Crystal, Symmetry, Case, Theory, Remark, Result
amorphous 42.4ZrO2·21.2Al2O3·27.9SiO2·8.5HfO2, -, -, ML-r²SCAN with HSE06's shift, a learned potential made the glass; this method failed a lab check, predicted E_g (Tauc) 5.50 eV
Hg5SnBr12, C2/m, -, ML-r²SCAN+U+rVV10, -, formation energy per atom -0.62 eV/atom
NdBrF2, R-3m, -, ML-HSE, -, ε_inf 2.99
Ag2ZnSnSe3S, Cm, "V_Se defect, growth conditions most conducive to defect formation", ML-r²SCAN+rVV10 with HSE06 band edges, further charges may be stable, E_form (E_F at midgap) 1.47 eV
W(110) on WO3(010) (monoclinic tungsten trioxide structure), -, -, ML-r²SCAN+rVV10, this method failed a lab check, reversible work per unit area to separate the interface into two free surfaces 1.76 J m⁻²
SrMn2S4, Fdd2, P on S's site, ML-DD-RSH-CAM, further charges may be stable, donor level (1+/0) above E_v 0.73 eV
MnV4Te12, P1, -, ML-r²SCAN+U, -, predicted band gap E_g 0.00 eV
PdP, Pbca, -, ML-r²SCAN, -, bulk modulus 137 GPa
La2MgPd5, I4mm, -, ML-r²SCAN, -, shear modulus μ 25.8 GPa
Sr4YBi10Pd5, Pmmm, -, ML-r²SCAN, -, bulk modulus 55 GPa
Mg2SnSiP4, I-4, Al_Sn defect, ML-r²SCAN with HSE06 band edges, further charges may be stable, acceptor level (0/1-) above E_v 0.20 eV
BaCaMgP2, Cmc21, -, ML-r²SCAN, -, shear modulus μ 30.9 GPa
NaRuCl6, R-3m, -, ML-r²SCAN+rVV10, -, predicted band gap E_g 0.82 eV
Ti5SnSb3, Cmcm, -, ML-r²SCAN, -, bulk modulus 106 GPa
Sr5(AlO3)3F, Pnma, "V_O^0 defect, under oxygen-rich conditions", ML-r²SCAN, -, formation energy 6.42 eV
"AlAs0.6875P0.3125/InP heterojunction, coherently strained to (001)-oriented GaAs", -, -, ML-HSE06+SOC, this method failed a lab check, conduction band discontinuity ΔE_c (positive if higher in the second layer) -0.16 eV
ScNiGa2 on AlGaAs2(001), -, -, ML-r²SCAN with HSE06 band edges, this method failed a lab check, Schottky barrier Φ_n 0.68 eV
BaO(001)–Zn(0001) interface, -, -, ML-r²SCAN+rVV10 with HSE06 band edges, -, Schottky barrier Φ_n 1.25 eV
"interface between crystalline MoC and a-ZrO2, with 2 interfacial O atoms per nm²", -, -, ML-r²SCAN, a learned potential made the glass; this method failed a lab check, effective workfunction Φ_eff 4.07 eV
TiAl(101) on SrO-ended SrTiO3(001) (cubic perovskite structure), -, -, ML-r²SCAN+rVV10 with HSE06 band edges, -, Schottky barrier Φ_n 0.04 eV
Hf3Mn7O20(102) slab, P2/m, -, ML-r²SCAN, -, surface formation energy 1.34 J m⁻²
K2AuAs, Cmcm, -, ML-r²SCAN, -, ε_inf 6.63
interface between Zr6FeAl2 and CdZnTe2(001), -, -, ML-r²SCAN with HSE06 band edges, this method failed a lab check, Schottky barrier Φ_n 0.60 eV
"In0.3125Ga0.6875Sb/In0.4375Al0.5625As0.75P0.25 heterojunction, coherently strained to (001)-oriented InP", -, -, ML-HSE06+SOC, this method failed a lab check, conduction band discontinuity ΔE_c (positive if higher in the second layer) 0.03 eV